Estimates, from a fitted model

For each compound: ML-estimated total thermal conductivity [W/(m K)]; ML-estimated formation enthalpy [eV/atom]; ML-estimated volume per atom [Å³]; ML-estimated bulk modulus [GPa]; ML-estimated modulus of rigidity [GPa]
LaAgSeO = 1.8 -2.19 19.79 73 34.4
Y0.2Al0.8N = 5.2 -1.64 11.46 168 88
Rb11Tl6Cl29 (C2/m) = 0.70 -1.57 29.9 13.4 6.2
SrHfP2O8 = 2.9 -3.18 13.40 70 46.7
Al2Sb6Pd5 = 18 -0.49 20.7 97 35.2
Y4C2Br3 = 7.1 -1.48 22.9 46.8 25.0
Ba3Ir2O7 = 2.3 -2.07 15.32 122 43.1
Cs3NiBr5 = 0.53 -1.57 38.6 12.2 5.4
Ag2SiS3 = 0.27 -0.49 21.0 54 15.8
LaCd0.24Zn0.36Sb2 = 6.9 -0.89 28.4 63 31.2
KI2 = 0.64 -1.08 44.3 9.9 3.99
Sc0.11Al0.89N = 10 -1.67 10.79 190 106
Ca3.31Lu0.69Bi3 = 1.2 -0.99 31.4 40.8 24.1
Yb2Nd2Lu2Si6O21 = 3.8 -3.53 12.81 146 65
Li3Ba2Se4 = 1.3 -1.79 25.1 37.0 24.0
Dy2Si2S7 = 1.5 -1.53 22.4 53 25.1